Estimates, from a fitted model

For each compound: ML-estimated direct bandgap [eV]; ML-estimated Debye temperature θ_D [K]; ML-estimated melting point [K]; ML-estimated heat conductivity [W/(m K)]
Pb0.35Sr0.65Ti0.995Mn0.005O3 | 3.6 450 1800 2.6
La0.7Bi1.3S3 | 1.5 230 1300 0.71
Ge6P | 0.8 340 810 4.8
Lu0.6Gd0.4N | 1.6 450 2700 7.1
Ba2Os2O7 | 0.48 320 1700 2.4
Ti3Tl12Ag4Se14 | 1.5 120 820 0.27
BaCsPSe4 | 2.7 140 1100 0.69
Al4C4Ge | 2.9 720 1800 11